Estimates for ideal, clean interfaces

Crystal; Functional; Remark; Result
R-3c InBO3(10-14) on P41212 TeO2(100); estimated r2SCAN+rVV10; -; work of separation (WoS) 0.8 J m⁻²
Cmcm TaB(111) on Fd-3m LaRh2(100); estimated r2SCAN+rVV10; -; work of separation (WoS) 3.8 J m⁻²
Fd-3m Fe3O4(100) on Im-3m V(100); estimated r2SCAN+rVV10; -; work of separation (WoS) 4.4 J m⁻²
tetragonal BaO2(110) with a fcc Cu(111) overlayer; estimated r2SCAN+rVV10; this method failed a lab check: work of separation; work of separation (WoS) 0.7 J m⁻²
B2 YAg(100) with a tetragonal ZrH2(101) overlayer; estimated r2SCAN+rVV10; -; work of separation (WoS) 2.1 J m⁻²
Pnma PdSi(111) on P63/mmc Ti2GaC(0001); estimated r2SCAN+rVV10; -; work of separation (WoS) 4.5 J m⁻²
I4/mcm Co2B(110) on P6/mmm MgB2(0001); estimated r2SCAN+rVV10; -; work of separation (WoS) 5.3 J m⁻²
orthorhombic Sr2Nb2O7(010) with a cubic SrHg(100) overlayer; estimated r2SCAN+rVV10; this method failed a lab check: work of separation; work of separation (WoS) 1.6 J m⁻²
cubic Rb2PtCl6(111) with an orthorhombic Mo2C(101) overlayer; estimated r2SCAN+rVV10; this method failed a lab check: work of separation; work of separation (WoS) 1.4 J m⁻²
rhombohedral Sb(0001) with a delafossite PtCoO2(0001) overlayer; estimated r2SCAN+rVV10; -; work of separation (WoS) 3 J m⁻²
cubic CsBr(100) with a tetragonal SnO(001) overlayer; estimated r2SCAN+rVV10; -; work of separation (WoS) 0.1 J m⁻²
P4/mmm MnPd(110) on P6222 NbGe2(10-11); estimated r2SCAN+rVV10; -; work of separation (WoS) 2.7 J m⁻²
P63/mmc RhTe(10-11) on Fm-3m CaF2(111); estimated r2SCAN+rVV10; this method failed a lab check: work of separation; work of separation (WoS) 0.5 J m⁻²
hexagonal Ho(10-11) with a hexagonal Hf(10-11) overlayer; estimated r2SCAN+rVV10; -; work of separation (WoS) 2.8 J m⁻²
Pm-3m CoAl(111) on R3m Sb2TeSe2(0001); estimated r2SCAN+rVV10; this method failed a lab check: work of separation; work of separation (WoS) 2.1 J m⁻²
cubic AuZn(100) with a D022 NbGa3(001) overlayer; estimated r2SCAN+rVV10; -; work of separation (WoS) 2.6 J m⁻²
Pnma YCrO3(001) on F-43m ScNiBi(110); estimated r2SCAN+rVV10; -; work of separation (WoS) 1.8 J m⁻²
cubic SrMnO3(100) with an orthorhombic Ru4Si3(001) overlayer; estimated r2SCAN+rVV10; this method failed a lab check: work of separation; work of separation (WoS) 2.9 J m⁻²
Fm-3m ZrC(100) on I4/mmm Sr2TiO4(110); estimated r2SCAN+rVV10; this method failed a lab check: work of separation; work of separation (WoS) 1.5 J m⁻²
trigonal BeF2(10-10) with a tetragonal Zr2Si(101) overlayer; estimated r2SCAN+rVV10; this method failed a lab check: work of separation; work of separation (WoS) 0.9 J m⁻²
C(001) (diamond type)/Y(0001) interface; estimated r2SCAN+rVV10; this method failed its lab check; interfacial cleavage energy 4.3 J m⁻²
hexagonal Tb(10-11) with a rhombohedral PdCoO2(0001) overlayer; estimated r2SCAN+rVV10; -; work of separation (WoS) 5.8 J m⁻²
trigonal CaMg2Sb2(0001) with an α-Mg3Sb2(10-11) overlayer; estimated r2SCAN+rVV10; -; work of separation (WoS) 1 J m⁻²
cubic Si(110) with a monoclinic YNbO4(010) overlayer; estimated r2SCAN+rVV10; -; work of separation (WoS) 1 J m⁻²
Pbcn W2C(101) on P21/m Pt6Si5(001); estimated r2SCAN+rVV10; -; work of separation (WoS) 4.6 J m⁻²
orthorhombic SrRuO3(100) with a bcc Nb(110) overlayer; estimated r2SCAN+rVV10; -; work of separation (WoS) 3.5 J m⁻²
P-6m2 WC(10-11) on Cmcm DyCl3(010); estimated r2SCAN+rVV10; this method failed a lab check: work of separation; work of separation (WoS) 0.9 J m⁻²
D022 NbGa3(001) with a rutile IrO2(100) overlayer; estimated r2SCAN+rVV10; -; work of separation (WoS) 3.3 J m⁻²
Pm-3m ScRh3(100) on Cmcm TiSi2(010); estimated r2SCAN+rVV10; -; work of separation (WoS) 5.3 J m⁻²
trigonal CaZn2As2(10-11) with an orthorhombic NiSi(011) overlayer; estimated r2SCAN+rVV10; this method failed a lab check: work of separation; work of separation (WoS) 1.4 J m⁻²
P4/nmm ZrS(001) on Pnnm CrB4(100); estimated r2SCAN+rVV10; -; work of separation (WoS) 2.8 J m⁻²
B-type pentoxide-type Nb2O5(110)/Pt(001) interface; estimated r2SCAN+rVV10; this method failed a lab check: a work of adhesion's change between two substrates; interfacial cleavage energy 1.1 J m⁻²